| crystal | method | remark | effective work function [eV] |
|---|---|---|---|
| Ti3Ca gate electrode on ZrO2 | ML-r2SCAN meta-GGA | a learned potential made the glass; this method failed a lab check | 3.54 |